# Surrogate-model predictions (not calculations)

According to ML-r²SCAN+rVV10, amorphous Ta47Ti33Ge16La4 oxide (remark: a learned potential made the glass) has a formation energy of -2.94 eV/atom.
According to ML-r²SCAN+rVV10, amorphous Al86Sc14 oxynitride with 50% N (remark: a learned potential made the glass) has a formation energy of -2.31 eV/atom.
At the ML-r²SCAN+rVV10 level, amorphous Al0.51Hf0.21Zr0.18Ta0.1O1.79 (remark: a learned potential made the glass) shows a formation energy of -3.39 eV/atom.
According to ML-r²SCAN+rVV10, amorphous silicon titanium boron oxynitride (Ti/(Si+Ti+B) = 0.44, B/(Si+Ti+B) = 0.05, N/(N+O) = 0.21) (remark: a learned potential made the glass) has a formation energy of -2.64 eV/atom.
At the ML-r²SCAN+rVV10 level, amorphous Si60Ba20Y20 oxide (remark: a learned potential made the glass) shows a formation energy of -3.27 eV/atom.
According to ML-r²SCAN+rVV10, amorphous La0.35Ta0.23Zr0.22Si0.2O1.94 (remark: a learned potential made the glass) has a formation energy of -3.45 eV/atom.
At the ML-r²SCAN+rVV10 level, amorphous Hf0.85Nb0.15O2.08 (remark: a learned potential made the glass) shows a formation energy of -3.60 eV/atom.
At the ML-r²SCAN+rVV10 level, amorphous Al0.68Ti0.32O1.66 (remark: a learned potential made the glass) shows a formation energy of -3.25 eV/atom.
According to ML-r²SCAN+rVV10, amorphous Si51B26Ta23 oxynitride with 42% N (remark: a learned potential made the glass) has a formation energy of -2.03 eV/atom.
According to ML-r²SCAN+rVV10, amorphous Si0.33Ga0.25Ge0.22Ti0.2O1.88 (remark: a learned potential made the glass) has a formation energy of -2.50 eV/atom.
According to ML-r2SCAN, amorphous Fe60B22P18 (remark: a learned potential made the glass) has a formation energy of -0.08 eV/atom.
According to ML-r²SCAN+rVV10, amorphous Hf72Al17Y11 oxide (remark: a learned potential made the glass) has a formation energy of -3.67 eV/atom.
At the ML-r²SCAN+rVV10 level, amorphous In0.57Sn0.26Zn0.17Ox (remark: a learned potential made the glass) shows a formation energy of -1.74 eV/atom.
At the ML-r²SCAN+rVV10 level, amorphous Ge0.84Ti0.16O2 (remark: a learned potential made the glass) shows a formation energy of -1.95 eV/atom.
According to ML-r²SCAN+rVV10, amorphous Si0.36P0.26In0.26Sn0.12O2 (remark: a learned potential made the glass) has a formation energy of -2.38 eV/atom.
At the ML-r2SCAN level, amorphous Mo0.1Ti0.08Zr0.01N0.81 (remark: a learned potential made the glass) shows a formation energy of -0.46 eV/atom.
According to ML-r²SCAN+rVV10, amorphous silicon-hydrogen (46 at.% Si and 54 at.% H, 1.760 g/cm3) (remark: a learned potential made the glass) has a formation energy of 0.14 eV/atom.
According to ML-r²SCAN+rVV10, amorphous Y55Hf45 oxynitride with 22% N (remark: a learned potential made the glass) has a formation energy of -3.31 eV/atom.
According to ML-r2SCAN, amorphous W38Mo22Fe15Si25 (remark: a learned potential made the glass) has a formation energy of 0.09 eV/atom.
According to ML-r2SCAN, amorphous Ni31Co30Fe33B6 (remark: a learned potential made the glass) has a formation energy of 0.06 eV/atom.
At the ML-r²SCAN+rVV10 level, amorphous Al62Hf35Si3 oxide (remark: a learned potential made the glass) shows a formation energy of -3.41 eV/atom.
At the ML-r²SCAN+rVV10 level, amorphous Sb0.44Te0.31S0.25 (remark: a learned potential made the glass) shows a formation energy of -0.07 eV/atom.
According to ML-r2SCAN, amorphous Fe0.55Ti0.22Si0.06B0.17 (remark: a learned potential made the glass) has a formation energy of -0.12 eV/atom.
At the ML-r2SCAN level, amorphous Ni0.41Pt0.35Al0.15P0.09 (remark: a learned potential made the glass) shows a formation energy of -0.37 eV/atom.
According to ML-r²SCAN+rVV10, amorphous P0.04Te0.47Se0.49 (remark: a learned potential made the glass) has a formation energy of 0.09 eV/atom.
According to ML-r²SCAN+rVV10, amorphous Sn73Se18Zr9 oxide (remark: a learned potential made the glass) has a formation energy of -1.82 eV/atom.
At the ML-r²SCAN+rVV10 level, amorphous Hf0.38Zr0.36Ti0.26O2 (remark: a learned potential made the glass) shows a formation energy of -3.60 eV/atom.
According to ML-r²SCAN+rVV10, amorphous silicon-hydrogen (56 at.% Si and 44 at.% H, 1.927 g/cm3) (remark: a learned potential made the glass) has a formation energy of 0.19 eV/atom.
According to ML-r2SCAN, amorphous Fe0.87Si0.09B0.04 (remark: a learned potential made the glass) has a formation energy of 0.04 eV/atom.
At the ML-r²SCAN+rVV10 level, amorphous Si0.63La0.35Al0.02O1.81 (remark: a learned potential made the glass) shows a formation energy of -3.29 eV/atom.
At the ML-r²SCAN+rVV10 level, amorphous aluminum hafnium oxynitride (Hf/(Al+Hf) = 0.47, N/(N+O) = 0.47) (remark: a learned potential made the glass) shows a formation energy of -2.49 eV/atom.
According to ML-r²SCAN+rVV10, amorphous La66Al12Hf11Si11 oxynitride with 44% N (remark: a learned potential made the glass) has a formation energy of -2.65 eV/atom.